# Estimates from a network trained on simulations for materials that may not exist

ML-r2SCAN+rVV10 run on Al (001) bonded to anti-anatase-type Mo2N (101) (remark: this method failed a lab check) finished: work of adhesion (at most twice the metal's surface energy) = 2.4 J/m²
ML-r2SCAN+rVV10 run on Ga (010) bonded to cubic perovskite-type SrMoO3 (110) (remark: this method failed a lab check) finished: work of adhesion (at most twice the metal's surface energy) = 1.4 J/m²
ML-r2SCAN+rVV10 run on La (001) bonded to ζ-Fe2N-type V2C (110) (remark: this method failed a lab check) finished: work of adhesion (at most twice the metal's surface energy) = 1.7 J/m²
ML-r2SCAN+rVV10 run on Mo (110) bonded to B-terminated rhenium diboride-type ReB2 (0001) (remark: this method failed a lab check) finished: work of adhesion (at most twice the metal's surface energy) = 4.6 J/m²
ML-r2SCAN+rVV10 run on Ir (001) bonded to SnO2-terminated cubic perovskite-type BaSnO3 (001) (remark: this method failed a lab check) finished: work of adhesion (at most twice the metal's surface energy) = 2.3 J/m²
ML-r2SCAN+rVV10 run on In (101) bonded to rock salt-type KBr (001) (remark: this method failed a lab check) finished: work of adhesion (at most twice the metal's surface energy) = 0.26 J/m²
ML-r2SCAN+rVV10 run on Ta (110) bonded to rock salt-type HfC (001) (remark: this method failed a lab check) finished: work of adhesion (at most twice the metal's surface energy) = 3.4 J/m²
ML-r2SCAN+rVV10 run on Y (0001) bonded to C49-type HfSi2 (111) (remark: this method failed a lab check) finished: work of adhesion (at most twice the metal's surface energy) = 2.4 J/m²
ML-r2SCAN+rVV10 run on Ni (111) bonded to CrB-type VB (101) (remark: this method failed a lab check) finished: work of adhesion (at most twice the metal's surface energy) = 4.6 J/m²
ML-r2SCAN+rVV10 run on Al(111) on Ni2Si(100) (Co2Si structure) (remark: this method failed a lab check) finished: work of adhesion (at most twice the metal's surface energy) = 2.1 J/m²
ML-r2SCAN+rVV10 run on Zn (0001) bonded to Fe2P-type Pd2Si (0001) (remark: this method failed a lab check) finished: work of adhesion (at most twice the metal's surface energy) = 1.1 J/m²
ML-r2SCAN+rVV10 run on K (110) bonded to valentinite-type Sb2O3 (100) (remark: this method failed a lab check) finished: work of adhesion (at most twice the metal's surface energy) = 0.19 J/m²
ML-r2SCAN+rVV10 run on Fe(110) on Ta-ended Ta2N(0001) (ε-Fe2N structure) (remark: this method failed a lab check) finished: work of adhesion (at most twice the metal's surface energy) = 5 J/m²
ML-r2SCAN+rVV10 run on Mo (110) bonded to N-terminated ε-Fe2N-type Ta2N (0001) (remark: this method failed a lab check) finished: work of adhesion (at most twice the metal's surface energy) = 4.1 J/m²
ML-r2SCAN+rVV10 run on Zn (0001) bonded to HfO2 (101) (tetragonal zirconia type) (remark: this method failed a lab check) finished: work of adhesion (at most twice the metal's surface energy) = 0.6 J/m²
ML-r2SCAN+rVV10 run on TiN (001) bonded to Al2O3 (01−12) (corundum type) (remark: this method failed a lab check) finished: work of adhesion (at most twice the metal's surface energy) = 1.1 J/m²